Ir(100) [Fm$\bar{3}$m]/LaSe(100) [Fm$\bar{3}$m] stack by ML-r2SCAN+rVV10 → interfacial contact potential 3.38 eV
NiMnSb(110) [F$\bar{4}$3m]/SrPd$_{5}$(0001) [P6/mmm] stack by ML-r2SCAN+rVV10 → interfacial contact potential -0.66 eV
Fm-3m PtIn2(110) on P213 PdGa(100) by ML-r2SCAN+rVV10 → interfacial contact potential -0.07 eV
Sm(0001) [P6$_{3}$/mmc]/BaAg$_{2}$(011) [Imma] stack by ML-r2SCAN+rVV10 → interfacial contact potential 1.10 eV
Ti$_{2}$AlN(0001) [P6$_{3}$/mmc]/WB$_{2}$(0001) [P6$_{3}$/mmc] stack by ML-r2SCAN+rVV10 → interfacial contact potential -0.34 eV
TaC(100) [Fm$\bar{3}$m]/V$_{3}$Sb(100) [Pm$\bar{3}$n] stack by ML-r2SCAN+rVV10 → interfacial contact potential 0.08 eV
P63/mmc Os(0001) on Cmcm HfGe2(010) by ML-r2SCAN+rVV10 → interfacial contact potential 1.09 eV
LaGa$_{2}$(0001) [P6/mmm]/ThP(100) [Fm$\bar{3}$m] stack by ML-r2SCAN+rVV10 → interfacial contact potential 1.42 eV
In(110) [I4/mmm]/TiAlN$_{2}$(001) [P4/mmm] [rock salt (100)] stack by ML-r2SCAN+rVV10 → interfacial contact potential 2.44 eV
TaB$_{2}$(10$\bar{1}$1) [P6/mmm]/Co$_{2}$MnGe(110) [Fm$\bar{3}$m] stack by ML-r2SCAN+rVV10 → interfacial contact potential -0.18 eV
Ag$_{3}$Sn(100) [Pmmn]/MgAu(111) [Pm$\bar{3}$m] stack by ML-r2SCAN+rVV10 → interfacial contact potential 0.35 eV
I4/mmm Mn2Au(001) on Im-3m Mo(100) by ML-r2SCAN+rVV10 → interfacial contact potential 0.02 eV
TaRu(101) [P4/mmm]/TiAl$_{3}$(101) [I4/mmm] stack by ML-r2SCAN+rVV10 → interfacial contact potential 0.25 eV
SrRuO$_{3}$(010) [Pnma]/Hf$_{5}$Si$_{3}$(10$\bar{1}$0) [P6$_{3}$/mcm] stack by ML-r2SCAN+rVV10 → interfacial contact potential 1.19 eV
Ni$_{3}$S$_{2}$(10$\bar{1}$1) [R32]/YB$_{6}$(110) [Pm$\bar{3}$m] stack by ML-r2SCAN+rVV10 → interfacial contact potential -0.04 eV
Sn(100) [I4$_{1}$/amd]/Ti$_{2}$AlN(0001) [P6$_{3}$/mmc] stack by ML-r2SCAN+rVV10 → interfacial contact potential -0.80 eV
CaAg(001) [Cmcm]/TiN(100) [Fm$\bar{3}$m] stack by ML-r2SCAN+rVV10 → interfacial contact potential 0.41 eV
I4/mmm MoSi2(001) on P4/mmm TiAlN2(001) [rock salt (100)] by ML-r2SCAN+rVV10 → interfacial contact potential 2.92 eV
Ag(111) [Fm$\bar{3}$m]/IrSi(011) [Pnma] stack by ML-r2SCAN+rVV10 → interfacial contact potential -0.45 eV
PdCu$_{3}$(111) [Pm$\bar{3}$m]/ZrRu(111) [Pm$\bar{3}$m] stack by ML-r2SCAN+rVV10 → interfacial contact potential 0.79 eV
PrH$_{2}$(111) [Fm$\bar{3}$m]/LiPb(10$\bar{1}$1) [R$\bar{3}$m] stack by ML-r2SCAN+rVV10 → interfacial contact potential -0.88 eV
I4/mcm Mo5Si3(110) on P63/mmc Ti3AlC2(0001) by ML-r2SCAN+rVV10 → interfacial contact potential -0.16 eV
WC(10$\bar{1}$0) [P$\bar{6}$m2]/YSi$_{2}$(103) [I4$_{1}$/amd] stack by ML-r2SCAN+rVV10 → interfacial contact potential 1.13 eV
LiZn(100) [Fd$\bar{3}$m]/AcNi$_{2}$(110) [Fd$\bar{3}$m] stack by ML-r2SCAN+rVV10 → interfacial contact potential 0.47 eV